Output of a DFT surrogate for known or invented materials (not calculations)

NaNiF<sub>5</sub> (101) (#19), from the bulk band edges
functional: ML-HSE
IP: 10.71 eV

As<sub>3</sub>F<sub>8</sub> (#14), interchange of one As atom and one F atom, charge: 0
functional: ML-r2SCAN+rVV10
antisite pair formation energy (nearby sites): 3.48 eV

lanthanum monosilicide/4H-SiC(000-1) contact
functional: ML-r2SCAN with HSE06 band edges
remark: this method failed a lab check
φ<sub>Bn</sub>: 2.07 eV

amorphous silicon tantalum oxynitride (Ta/(Si+Ta) = 0.24, N/(N+O) = 0.37)
functional: ML-r²SCAN
remark: a learned potential made the glass
formation energy per atom (ΔE<sub>f</sub>): -2.11 eV/atom

monolayer Sb2Te3 on AuAl2(111)
functional: ML-r2SCAN+rVV10
unrelaxed W<sub>sep</sub>: 0.79 J m⁻²

YMo<sub>2</sub>O<sub>5</sub> (#55)
functional: ML-r2SCAN+U
conduction-band effective mass: 5.2 m0

NbSeCl<sub>3</sub> (#13), hydrogen at an interstitial site (H<sub>i</sub>)
functional: ML-HSE
remark: further charges may be stable
(0/1−) CTL above the VBM: 1.26 eV

amorphous hafnium scandium oxynitride (Sc/(Hf+Sc) = 0.24, N/(N+O) = 0.08)
functional: ML-r2SCAN+rVV10
remark: a learned potential made the glass
mass density (ρ): 8.44 g/cm³